Q: What does ML-r2SCAN give for HfLu3Cs3O8 (P6_3/m, no. 176)?
A: The m_e* (DOS) is 0.73 m_e.

Q: What does ML-r2SCAN give for Sn4Cu6CdDy (P2_1/m, no. 11) (remark: probably metallic, and in good metals electrons carry most of the heat)?
A: The amorphous limit of the lattice thermal conductivity is 0.675 W m⁻¹ K⁻¹.

Task: estimate the ML-r2SCAN result for Ga2FeNi (P4/mmm, no. 123).
Answer: interband part of Im ε(ω) at a photon energy of 3 eV 11.6

Q: What does ML-r2SCAN give for AgMnHf (I4/mmm, no. 139)?
A: The maximum Drude plasma frequency is 3.80 eV.

Q: What does ML-r2SCAN+rVV10 give for (Al2O3)0.575(SrO)0.425 glass (remark: a learned potential made the glass)?
A: The cation coordination number (mean) is 4.93.

Q: What does ML-r2SCAN give for Cr2Au4ScCa (R-3m, no. 166)?
A: The spin-orbit-corrected cohesive energy E_coh is 3.96 eV per atom.

Q: What does ML-r2SCAN give for Ni6CoMn (I4_1/amd, no. 141)?
A: The d(log moment)/d(log volume) is 0.55.

Q: What does ML-r2SCAN with HSE06's shift give for (PbO)0.67(SiO2)0.2(TiO2)0.13 glass (remark: a learned potential made the glass; this method failed a lab check)?
A: The index of refraction at 633 nm is 2.183.

Task: estimate the ML-r2SCAN result for PdPtAsGa (F-43m, no. 216).
Answer: wavelength at the reflectance minimum 515 nm

Task: estimate the ML-r2SCAN result for PtNi2Zr (P4/mmm, no. 123).
Answer: R(450 nm) 63.1 %

Task: estimate the ML-r2SCAN result for Co15GaLa8Sr2 (P-1, no. 2).
Answer: magnon bandwidth 751 meV

Q: What does ML-r2SCAN give for InMn7 (Fm-3m, no. 225)?
A: The d(log moment)/d(log volume) is 0.59.

Task: estimate the ML-HSE06 + SOC result for the interface of In0.4375Ga0.5625As with In0.875Ga0.125As (substrate: In0.375Al0.625As(001)).
Answer: predicted energy gap of In0.875Ga0.125As 0.378 eV

Q: What does ML-r2SCAN give for MgSc3Zr4P8 (R-3m)?
A: The wavelength at the reflectance minimum is 655 nm.

Task: estimate the ML-r2SCAN+U and HSE06 result for La5Mo4H3C3O20 (R3m, no. 160).
Answer: lattice contribution to the permittivity ε_latt 9.4

Task: estimate the ML-r2SCAN result for WHg2CaS6 (R-3, no. 148).
Answer: electron effective mass in the ab plane 0.66 m_e

Q: What does ML-r2SCAN give for RuNb2Ta (P4_2/mmc, no. 131)?
A: The predicted E_gap with SO coupling is 0.00 eV.

Task: estimate the ML-r2SCAN result for V3Co4Ge (P4/mmm).
Answer: reflectance at the dip minimum 54.7 %

Task: estimate the ML-r2SCAN+rVV10 result for GaHfF7 (Cmmm).
Answer: m_h* (DOS) 8.7 m_e

Q: What does ML-r2SCAN give for UTe2Br2 (Pnma, no. 62) (at 300 K)?
A: The median free path of the heat carriers is 17.1 nm.

Task: estimate the ML-r2SCAN result for NiCr3B2 (Fmm2, no. 42).
Answer: interband part of Im ε(ω) at a photon energy of 1.25 eV 38.3

Q: What does ML-r2SCAN give for InLa2Si (Amm2, no. 38)?
A: The θ_Debye is 257 K.

Q: What does ML-r2SCAN give for NbNiRu (Amm2)?
A: The cell volume per atom is 13.9 Å^3/atom.

Q: What does ML-r2SCAN+rVV10 give for LaCa3Se4 (I4/mmm, no. 139)?
A: The E_coh is 4.98 eV per atom.